formula & symmetry & system & theory & remark & result \\
\hline
Rh(111) on BaO(001) (rock salt structure) & - & - & ML-r²SCAN+rVV10 with HSE06 band edges & - & electron barrier 1.74 eV \\
Ir(111)/Ca4Bi2O(001) interface, fit 2 & - & - & ML-r²SCAN+rVV10 with HSE06 band edges & this method failed a lab check & electron barrier 0.45 eV \\
Fe3Mn6O19Y6 & P2/m, no. 10 & - & ML-HSE06 hybrid DFT & - & electronic permittivity 4.59 \\
I41md TaP(001) on P-421m BaS3(001) & - & - & ML-r²SCAN+rVV10 & this method failed a lab check & work of separation 3.79 J/m² \\
N4O12TiZr & C2/m, no. 12 & - & ML-r2SCAN meta-GGA & - & electronic permittivity by r2SCAN 3.27 \\
Ni12Ta3Ti & F222, no. 22 & (0 1 1) face & ML-r2SCAN meta-GGA & - & adsorption energy of C by r2SCAN 1.76 eV \\
Y2Te3 & P-3m1 & - & ML-r²SCAN+D4 & - & predicted band gap 1.39 eV \\
ordered SnAs0.25Sb0.75 & P-3, no. 147 & - & ML-r²SCAN+rVV10 & - & shear modulus 21.0 GPa \\